Estimated by a model fitted to DFT

Q: What does ML-predicted r2SCAN+rVV10 give for Li2PdO2(001) covered by magnesium chloride (0001)?
A: The work of separation W_sep is 0.17 J m-2.

Q: What does ML-predicted r2SCAN+rVV10 give for discandium carbide (0001) covered by MgAu(111)?
A: The work of separation W_sep is 2.7 J m-2.

Q: What does ML-predicted r2SCAN+rVV10 give for I4/mmm TiGa3(101) on P63/mmc V2AlC(0001)?
A: The work of separation W_sep is 4.13 J m-2.

Q: What does ML-predicted r2SCAN+rVV10 give for R-3m SnSb2Te4(0001) on P63/m Sr3GaN3(0001)?
A: The work of separation W_sep is 0.6 J m-2.

Q: What does ML-predicted r2SCAN+rVV10 give for Zr5Al3C(10-10) covered by diiron boride (101)?
A: The work of separation W_sep is 3.52 J m-2.

Q: What does ML-predicted r2SCAN+rVV10 give for I4/mmm HfH2(101) on P6/mmm YCu5(10-10)?
A: The work of separation W_sep is 2.03 J m-2.

Task: estimate the ML-predicted r2SCAN+rVV10 result for tungsten disulfide (0001) covered by rubidium sulfide (111).
Answer: work of separation W_sep 0.27 J m-2

Task: estimate the ML-predicted r2SCAN+rVV10 result for R-3m LaCuO2(01-12) on F-43m GaSb(100).
Answer: work of separation W_sep 0.86 J m-2

Q: What does ML-predicted r2SCAN+rVV10 give for Im-3m W(110) on Pm-3m FeRh(100)?
A: The work of separation W_sep is 4.92 J m-2.

Task: estimate the ML-predicted r2SCAN+rVV10 result for TbMg(111) covered by cobalt digermanide (110).
Answer: work of separation W_sep 2.96 J m-2

Task: estimate the ML-predicted r2SCAN+rVV10 result for manganese titanate (01-12) covered by silver(III) oxide (010).
Answer: work of separation W_sep 2.03 J m-2

Q: What does ML-predicted r2SCAN+rVV10 give for neodymium aluminate (10-14) covered by Hf5Te4(100) (remark: this method failed a lab check: work of separation)?
A: The work of separation W_sep is 0.9 J m-2.

Q: What does ML-predicted r2SCAN+rVV10 give for Pnma Nb2C(100) on P63/mmc AgAlO2(11-20) (remark: this method failed a lab check: work of separation)?
A: The work of separation W_sep is 3.13 J m-2.

Q: What does ML-predicted r2SCAN+rVV10 give for P6/mmm MgB2(10-11) on Fm-3m Li3Sb(110) (remark: this method failed a lab check: work of separation)?
A: The work of separation W_sep is 1.14 J m-2.

Q: What does ML-predicted r2SCAN+rVV10 give for indium antimonide (110) covered by Pd3B(110) (remark: this method failed a lab check: work of separation)?
A: The work of separation W_sep is 2 J m-2.

Q: What does ML-predicted r2SCAN+rVV10 give for barium zirconate (110) covered by titanium dioxide (110) (P42/mnm)?
A: The work of separation W_sep is 1.05 J m-2.

Q: What does ML-predicted r2SCAN+rVV10 give for B-terminated rhenium diboride (0001) (rhenium diboride structure) with an AgMg(110) overlayer (remark: this method has passed no lab check, and failed one on pairs that react)?
A: The work of separation W_sep is 1.8 J m-2.

Task: estimate the ML-predicted r2SCAN+rVV10 result for R3m MoS2(0001) on Cmc21 Si2N2O(100).
Answer: work of separation W_sep 0.33 J m-2

Task: estimate the ML-predicted r2SCAN+rVV10 result for I4/mmm MoSi2(110) on I4/mmm In(001).
Answer: work of separation W_sep 1.72 J m-2

Q: What does ML-predicted r2SCAN+rVV10 give for zinc silicon arsenide (110) covered by rubidium auride oxide (110)?
A: The work of separation W_sep is 0.39 J m-2.

Task: estimate the ML-predicted r2SCAN+rVV10 result for P6/mmm YCo5(11-21) on P63/mmc ZrNi3(0001).
Answer: work of separation W_sep 3.94 J m-2

Task: estimate the ML-predicted r2SCAN+rVV10 result for Ca3BN3(110) covered by tantalum pentoxide (100).
Answer: work of separation W_sep 1.56 J m-2

Q: What does ML-predicted r2SCAN+rVV10 give for I4/m Ga2Te5(121) on P-6m2 GaSe(0001)?
A: The work of separation W_sep is 0.23 J m-2.

Task: estimate the ML-predicted r2SCAN+rVV10 result for P63/mmc Os(10-10) on P-3m1 Ti2O(01-11).
Answer: work of separation W_sep 5.08 J m-2

Q: What does ML-predicted r2SCAN+rVV10 give for cesium fluoride (110) covered by praseodymium oxyiodide (001)?
A: The work of separation W_sep is 0.16 J m-2.

Q: What does ML-predicted r2SCAN+rVV10 give for copper tungsten sulfide (001) covered by HoTl(100) (remark: this method failed a lab check: work of separation)?
A: The work of separation W_sep is 2.17 J m-2.

Q: What does ML-predicted r2SCAN+rVV10 give for La4Ti3O12(10-14) covered by IrGe(011) (remark: this method failed a lab check: work of separation)?
A: The work of separation W_sep is 1.03 J m-2.

Q: What does ML-predicted r2SCAN+rVV10 give for Fm-3m Pd(100) on Im-3m Ta(110)?
A: The work of separation W_sep is 5.8 J m-2.

Q: What does ML-predicted r2SCAN+rVV10 give for barium aluminate (0001) covered by Mo2GaC(0001) (remark: this method failed a lab check: work of separation)?
A: The work of separation W_sep is 2.73 J m-2.

Task: estimate the ML-predicted r2SCAN+rVV10 result for NaErS2(10-11) covered by nickel germanide (101) (remark: this method failed a lab check: work of separation).
Answer: work of separation W_sep 1.02 J m-2

Q: What does ML-predicted r2SCAN+rVV10 give for SrZn2P2(0001) covered by HfMo2(111) (remark: this method failed a lab check: work of separation)?
A: The work of separation W_sep is 3.02 J m-2.

Q: What does ML-predicted r2SCAN+rVV10 give for copper(110) covered by VNi3(101)?
A: The work of separation W_sep is 4.42 J m-2.